Machine-learning estimates for known or invented materials (not simulated directly).

| Formula | Symmetry | Method | Result |
|---|---|---|---|
| Si$_{6}$MoIr$_{2}$Ru$_{5}$ | P3, #143 | ML-r²SCAN | intensity reflection coefficient at 450 nm 46 % |
| Ba8PdAu2P | P2/m | ML-r²SCAN | root mean square (RMS) electron velocity on the Fermi surface 2.5 ×10⁵ m/s |
| Li$_{4}$UO$_{11}$C$_{3}$ | Cc, #9 | ML-r²SCAN | formation energy E$_{f}$ calculated with spin–orbit coupling (SOC) -2.3 eV per atom |
| C7HIRbSrO4 | P-1 | ML-r2SCAN + spin-orbit coupling | conduction-band spin-splitting constant α 0.000 eV Å |